formula, symmetry, functional, mean lattice thermal conductivity with one isotope of each element at 300 K by the Boltzmann equation in r2SCAN [W/(m K)]
K2Mg3F8, C2/m, ML-r²SCAN, 3.9